# ML estimates

ML-r2SCAN+rVV10 run on amorphous SiSrON (30.6 at.% Si, 9.1 at.% Sr, 40.4 at.% O and 19.9 at.% N) (remark: a learned potential made the glass) finished: mass density = 3.12 g/cm3
ML-r2SCAN+rVV10 run on amorphous aluminum niobium hafnium oxide (Nb/(Al+Nb+Hf) = 0.27, Hf/(Al+Nb+Hf) = 0.15) (remark: a learned potential made the glass) finished: mass density = 4.81 g/cm3
ML-r2SCAN+rVV10 run on amorphous silicon barium zirconium oxide (Si0.79Ba0.11Zr0.1O1.89) (remark: a learned potential made the glass) finished: mass density = 2.93 g/cm3
ML-r2SCAN+rVV10 run on amorphous niobium zirconium hafnium oxide (Zr/(Nb+Zr+Hf) = 0.31, Hf/(Nb+Zr+Hf) = 0.13) (remark: a learned potential made the glass) finished: mass density = 5.31 g/cm3
ML-r2SCAN+rVV10 run on amorphous Te-Se-Ge (26 at.% Se and 25 at.% Ge, balance Te) (remark: a learned potential made the glass) finished: mass density = 4.99 g/cm3
ML-r2SCAN+rVV10 run on amorphous Se-Si-Ge (21 at.% Si and 11 at.% Ge, balance Se) (remark: a learned potential made the glass) finished: mass density = 3.53 g/cm3
ML-r2SCAN+rVV10 run on amorphous indium gallium strontium oxide (Ga/(In+Ga+Sr) = 0.24, Sr/(In+Ga+Sr) = 0.12) (remark: a learned potential made the glass) finished: mass density = 6.21 g/cm3
ML-r2SCAN+rVV10 run on amorphous Sn69La22In9 oxide (remark: a learned potential made the glass) finished: mass density = 6.49 g/cm3
ML-r2SCAN+rVV10 run on amorphous zinc tungsten germanium oxide (W/(Zn+W+Ge) = 0.3, Ge/(Zn+W+Ge) = 0.26) (remark: a learned potential made the glass) finished: mass density = 5.49 g/cm3
ML-DFT (r2SCAN) run on amorphous Co-B-Ta (9 at.% B and 5 at.% Ta, balance Co) (remark: a learned potential made the glass) finished: mass density = 9.40 g/cm3
ML-r2SCAN+rVV10 run on amorphous zirconium hafnium aluminum oxide (Hf/(Zr+Hf+Al) = 0.34, Al/(Zr+Hf+Al) = 0.26) (remark: a learned potential made the glass) finished: mass density = 6.49 g/cm3
ML-r2SCAN+rVV10 run on amorphous indium hafnium silicon gallium oxide (In0.77Hf0.17Si0.03Ga0.03O1.6) (remark: a learned potential made the glass) finished: mass density = 7.19 g/cm3